formula & symmetry & theory & L* (CIELAB colour) \\
\hline
Pd$_5$Au$_3$ & Cmmm, No. 65 & ML-r2SCAN & 82.7 \\
Zr4Ir2PtZn & R-3m & ML-r2SCAN & 74.7 \\
YSc$_2$Ga$_9$ & Amm2, No. 38 & ML-r2SCAN & 86.6 \\
Mg$_2$NiScAg$_2$ & Ibam, No. 72 & ML-r2SCAN & 82.0 \\